These calculated values have been blurred a little, so none is exact

[approximate HSE06] monoclinic hafnium oxide (space group #14), yttrium replacing hafnium next to hydrogen at an interstitial site: binding energy (positive if they attract) (Y_Hf(0) + H_i(+1) → Y_Hf–H_i(+1)) = 0.55 eV
[approximate HSE06] low quartz (silica), fluorine replacing oxygen next to nitrogen replacing oxygen (remark: F_O–N_O(0) has rearranged away from the named sites): binding energy (positive if they attract) (F_O(+1) + N_O(-1) → F_O–N_O(0)) = 3.45 eV